Surrogate-model predictions

crystal  functional  remark  result
Li2S(111) grown on Sr4P2O(001)  surrogate r2SCAN+rVV10  -  interface separation energy 0.73 J m-2
CuTe(001) grown on Pd2Si(10-10)  surrogate r2SCAN+rVV10  -  interface separation energy 0.94 J m-2
P63/mmc PtSn(10-10) on Pnma ZrGe(110)  surrogate r2SCAN+rVV10  -  interface separation energy 2.08 J m-2
Tm2O2S(01-11) grown on MgF2(100)  surrogate r2SCAN+rVV10  -  interface separation energy 0.81 J m-2
Cmcm Pd3S(001) on Pm-3m TiRu(110)  surrogate r2SCAN+rVV10  -  interface separation energy 3.54 J m-2
C2/m TiO(20-1) on Fm-3m K2O(111)  surrogate r2SCAN+rVV10  this method failed a lab check: work of separation  interface separation energy 1.39 J m-2
Zn(0001) in contact with MoB(110)  surrogate r2SCAN+rVV10  this method has passed no lab check, and failed one on pairs that react  work of interfacial separation per unit area 2.46 J m-2
Fm-3m Co2MnGa(110) on P-3m1 Ag2F(10-10)  surrogate r2SCAN+rVV10  -  interface separation energy 2.19 J m-2
LiGa(100) grown on Ca2PI(0001)  surrogate r2SCAN+rVV10  this method failed a lab check: work of separation  interface separation energy 0.22 J m-2
NbRh3(100) grown on IrGe(011)  surrogate r2SCAN+rVV10  -  interface separation energy 3.81 J m-2
R-3m B13C2(0001) on P-3m1 BaMg2Sb2(0001)  surrogate r2SCAN+rVV10  this method failed a lab check: work of separation  interface separation energy 1.65 J m-2
P6/mmm NbB2(10-11) on Pna21 BeSiN2(100)  surrogate r2SCAN+rVV10  this method failed a lab check: work of separation  interface separation energy 2.19 J m-2